Neural-network predictions for real and hypothetical materials

| Compound | Symmetry | Theory | Specific heat at constant volume at 298 K [J g⁻¹ K⁻¹] |
|---|---|---|---|
| cubic SrAg$_{6}$GePt$_{27}$ | F$\bar{4}$3m | ML-r2SCAN meta-GGA | 0.139 |